Estimated by a model fitted to DFT

Cu(111) (Fm3̄m) with a CoPt(001) (P4/mmm) overlayer
functional: estimated r2SCAN+rVV10
work of separation: 3.8 J/m²

YSe(100) (Fm3̄m) with a Ti₂O(101̄0) (P3̄m1) overlayer
functional: estimated r2SCAN+rVV10
work of separation: 2.1 J/m²

Lu₂Ti₂O₇(100) (Fd3̄m) with a WSi₂(001) (I4/mmm) overlayer
functional: estimated r2SCAN+rVV10
remark: this method failed a lab check: work of separation
work of separation: 1.7 J/m²

Pm-3n V3Si(111) on Fm-3m Na2Te(111)
functional: estimated r2SCAN+rVV10
remark: this method failed a lab check: work of separation
work of separation: 0.8 J/m²

C2/c Nb2O5(100) on P4/mmm Ca3BN3(110)
functional: estimated r2SCAN+rVV10
work of separation: 1.6 J/m²

Au(001) on a rock salt-type NbN(001) substrate
functional: estimated r2SCAN+rVV10
remark: this method has passed no lab check, and failed one on pairs that react
work of separation: 1.9 J/m²

Zr(0001) on an anti-CdI2-type Ta₂C(011̄1) substrate
functional: estimated r2SCAN+rVV10
remark: this method has passed no lab check, and failed one on pairs that react
work of separation: 4.2 J/m²

Ti₆O(101̄0) (P3̄1c) with a Ti₂AlC(0001) (P6₃/mmc) overlayer
functional: estimated r2SCAN+rVV10
work of separation: 3.7 J/m²

Ti(101̄1) (P6₃/mmc) with a TiAl(110) (P4/mmm) overlayer
functional: estimated r2SCAN+rVV10
work of separation: 3.9 J/m²

CdSe(110) (F4̄3m) with a FeGa₃(101) (P4₂/mnm) overlayer
functional: estimated r2SCAN+rVV10
work of separation: 1.5 J/m²

Mo₅Ge₃(101) (I4/mcm) with a Nb₅Si₃(101) (I4/mcm) overlayer
functional: estimated r2SCAN+rVV10
work of separation: 5 J/m²

P6/mmm HfB2(11-20) on P4/nmm WO3(001)
functional: estimated r2SCAN+rVV10
remark: this method failed a lab check: work of separation
work of separation: 2.4 J/m²

P4/mbm Hf3Si2(100) on Pnma Co2Si(001)
functional: estimated r2SCAN+rVV10
work of separation: 4.7 J/m²

GdScO₃(001) (Pnma) with a TmIn₃(110) (Pm3̄m) overlayer
functional: estimated r2SCAN+rVV10
remark: this method failed a lab check: work of separation
work of separation: 1.5 J/m²

P63/mcm Sc5Si3(10-10) on F-43m GaAs(110)
functional: estimated r2SCAN+rVV10
remark: this method failed a lab check: work of separation
work of separation: 2.1 J/m²

BaSb₂O₆(112̄0) (P3̄1m) with a TaN(101̄0) (P6̄m2) overlayer
functional: estimated r2SCAN+rVV10
remark: this method failed a lab check: work of separation
work of separation: 1.8 J/m²

Sr₂TiO₄(001) (I4/mmm) with a VB(010) (Cmcm) overlayer
functional: estimated r2SCAN+rVV10
remark: this method failed a lab check: work of separation
work of separation: 1.2 J/m²

Dy(101̄0) (P6₃/mmc) with a TaB₂(0001) (P6/mmm) overlayer
functional: estimated r2SCAN+rVV10
work of separation: 4.3 J/m²

Pnma TiB(210) on P63mc BeO(11-20)
functional: estimated r2SCAN+rVV10
remark: this method failed a lab check: work of separation
work of separation: 1.8 J/m²

ScAs(100) (Fm3̄m) with a CuAl₂(101) (I4/mcm) overlayer
functional: estimated r2SCAN+rVV10
work of separation: 1.3 J/m²

Cu₃NbSe₄(110) (P4̄3m) with a V₃Sb(110) (Pm3̄n) overlayer
functional: estimated r2SCAN+rVV10
remark: this method failed a lab check: work of separation
work of separation: 3 J/m²

P6/mmm BaAg5(11-21) on I4/mmm VNi3(001)
functional: estimated r2SCAN+rVV10
work of separation: 2.5 J/m²

Pm-3m LuMg(100) on I4/mcm CuAl2(211)
functional: estimated r2SCAN+rVV10
work of separation: 3 J/m²

Fd-3m LaRh2(110) on Pm-3m NbIr3(100)
functional: estimated r2SCAN+rVV10
work of separation: 4.4 J/m²

GaAsO₄(011̄2) (P3₁21) with a MgCu₂(110) (Fd3̄m) overlayer
functional: estimated r2SCAN+rVV10
remark: this method failed a lab check: work of separation
work of separation: 1.9 J/m²

InN(0001)B (P6₃mc) with a Co(111) (Fm3̄m) overlayer
functional: estimated r2SCAN+rVV10
remark: this method failed a lab check: work of separation
work of separation: 3.2 J/m²

Ag(001) on a thortveitite-type Y₂Si₂O₇(111) substrate
functional: estimated r2SCAN+rVV10
remark: this method failed a lab check: a work of adhesion's change between two substrates
work of separation: 0.7 J/m²

W(100) (Im3̄m) with a NiSi₂(110) (Fm3̄m) overlayer
functional: estimated r2SCAN+rVV10
work of separation: 4.5 J/m²

Cmcm Sr2Ta2O7(010) on I4/mmm Bi2O2Se(103)
functional: estimated r2SCAN+rVV10
work of separation: 0.6 J/m²

Co₂MnGe(110) (Fm3̄m) with a Pd₅B₂(100) (C2/c) overlayer
functional: estimated r2SCAN+rVV10
work of separation: 3.3 J/m²

Tl(0001) (P6₃/mmc) with a NbB₂(101̄1) (P6/mmm) overlayer
functional: estimated r2SCAN+rVV10
work of separation: 1.3 J/m²

Re(0001) on a C40-type NbSi₂(112̄1) substrate
functional: estimated r2SCAN+rVV10
remark: this method has passed no lab check, and failed one on pairs that react
work of separation: 4.8 J/m²